compound, theory, remark, work of separation [J m-2]
Fe(110) on Ta3N5(011) (pseudobrookite structure), ML-r2SCAN+rVV10, this method failed a lab check, 2.37
film of lanthanum(111) on palladium silicide (10−11) (Fe2P type), ML-r2SCAN+rVV10, this method failed a lab check, 2.95
film of nickel monoaluminide (110) on niobium pentoxide (110) (B-type pentoxide type), ML-r2SCAN+rVV10, this method failed a lab check, 1.03
film of tin(100) on lithium tantalate (11−20) (lithium niobate type), ML-r2SCAN+rVV10, this method failed a lab check, 0.52
film of chromium(110) on osmium diboride (210) (ruthenium diboride type), ML-r2SCAN+rVV10, this method failed a lab check, 4.16
film of titanium aluminide (101) on vanadium nitride (001) (rock salt type), ML-r2SCAN+rVV10, this method failed a lab check, 2.41
film of iridium(001) on Ru-terminated ruthenium monosilicide (111) (caesium chloride type), ML-r2SCAN+rVV10, this method failed a lab check, 4.73
Rh(111) on B-ended W2B(001) (CuAl2 structure), ML-r2SCAN+rVV10, this method failed a lab check, 5.01
film of indium(101) on Ca-terminated calcium stannate (010) (orthorhombic perovskite type), ML-r2SCAN+rVV10, this method failed a lab check, 0.71
film of gold(001) on B-terminated aluminum diboride (10−14) (aluminium diboride type), ML-r2SCAN+rVV10, this method failed a lab check, 2.62
film of antimony(0001) on molybdenum mononitride (10−10) (δ-MoN type), ML-r2SCAN+rVV10, this method failed a lab check, 0.65
film of chromium(110) on molybdenum monoboride (110) (α-MoB type), ML-r2SCAN+rVV10, this method failed a lab check, 4.25